Surrogate-model predictions

formula  functional  remark  work of separation [J/m²]
lanthanum oxyfluoride (001)/iron diselenide (101)  ML-estimated r²SCAN+rVV10  -  1.08
ruthenium aluminide (110) deposited on pentatitanium trisilicide (10−10)  ML-estimated r²SCAN+rVV10  this method has passed no lab check, and failed one on pairs that react  4.9
Tl(0001) on CaTiO3(001) (orthorhombic perovskite structure)  ML-estimated r²SCAN+rVV10  this method failed a lab check: a work of adhesion's change between two substrates  0.45
sodium sulfide (111)/BaMg2As2(0001)  ML-estimated r²SCAN+rVV10  -  0.98
HfRu(110)/phosphorus(010)  ML-estimated r²SCAN+rVV10  this method failed a lab check: work of separation  2.45
vanadium(110) deposited on YB-terminated yttrium diboride (11−21)  ML-estimated r²SCAN+rVV10  this method has passed no lab check, and failed one on pairs that react  4.31
Ti2GaN(0001)/zinc selenide (110)  ML-estimated r²SCAN+rVV10  this method failed a lab check: work of separation  2.66
gold(111)/aluminum antimonide (100)  ML-estimated r²SCAN+rVV10  this method failed a lab check: work of separation  1.71
niobium phosphide (001)/LiGa(110)  ML-estimated r²SCAN+rVV10  -  2.73
tin selenide (010) [Cmcm]/silicon(110)  ML-estimated r²SCAN+rVV10  -  1.06
Pnma TiB(101) on R-3m Bi(0001)  ML-estimated r²SCAN+rVV10  -  2.23
cadmium oxide (100)/ruthenium monosilicide (100)  ML-estimated r²SCAN+rVV10  -  2.16
manganese(II) fluoride (110)/terbium arsenate (100)  ML-estimated r²SCAN+rVV10  -  0.86
Fd-3m HfMo2(110) on F-43m CdTe(110)  ML-estimated r²SCAN+rVV10  this method failed a lab check: work of separation  2.19
TmIn3(100)/niobium carbide (100)  ML-estimated r²SCAN+rVV10  -  2.17
boron(11-20)/barium trisulfide (001)  ML-estimated r²SCAN+rVV10  -  1.68
indium(001)/bismuth metasilicate (100)  ML-estimated r²SCAN+rVV10  this method failed a lab check: work of separation  0.89
ruthenium dioxide (101)/nickel germanide (011)  ML-estimated r²SCAN+rVV10  -  1.5
copper(111)/ditungsten boride (101)  ML-estimated r²SCAN+rVV10  -  3.84
scandium(0001) deposited on lanthanum aluminate (10−14)  ML-estimated r²SCAN+rVV10  this method failed a lab check: a work of adhesion's change between two substrates  2.56
iridium monosilicide (011)/Ti3Se4(11-20)  ML-estimated r²SCAN+rVV10  -  1.01
SiC2N4(100)/lithium zinc nitride (100)  ML-estimated r²SCAN+rVV10  -  1.1
Pmmn Cu3Sn(100) on C2/m TaTe2(20-1)  ML-estimated r²SCAN+rVV10  -  0.79
Ir3Si(101)/LaZn5(0001)  ML-estimated r²SCAN+rVV10  -  4.12
Ir3Si(110)/nickel(100)  ML-estimated r²SCAN+rVV10  -  5.17
hafnium silicate (101)/magnesium hydride (110)  ML-estimated r²SCAN+rVV10  -  1.21
lanthanum(001) deposited on nickel monosilicide (011)  ML-estimated r²SCAN+rVV10  this method has passed no lab check, and failed one on pairs that react  3.06
TbHg(100)/magnesium oxide (100)  ML-estimated r²SCAN+rVV10  this method failed a lab check: work of separation  0.85
NbIr3(100)/gallium selenide (0001) [P6_3/mmc]  ML-estimated r²SCAN+rVV10  this method failed a lab check: work of separation  1.31
P-3m1 Ta2C(01-11) on I-42d CdSnAs2(110)  ML-estimated r²SCAN+rVV10  this method failed a lab check: work of separation  1.96
tantalum phosphide (103)/platinum diselenide (0001)  ML-estimated r²SCAN+rVV10  -  0.54
FeNi(001)/trinickel silicide (110)  ML-estimated r²SCAN+rVV10  -  4.91